ML-DFT-r2SCAN predicts that a neutral zinc vacancy defect in La$_{5}$Cu$_{2}$Zn$_{5}$ (space group No. 12) (Zn-rich chemical potentials) has a ΔE$_{f}$ of 0.82 eV.

ML-DFT-r2SCAN gives a neutral chromium vacancy defect in Cr$_{2}$Si (space group No. 164) (Cr-rich chemical potentials) a ΔE$_{f}$ of 1.13 eV.

ML-r²SCAN+rVV10 gives a PbMgSe$_{2}$(11-20) slab (space group No. 156) a valence band maximum below the vacuum level of 5.45 eV.

ML-DFT-r2SCAN predicts that a dilute Hf solute in γ-Ni has a heat of solution ΔH$_{sol}$ from the pure element of -1.00 eV.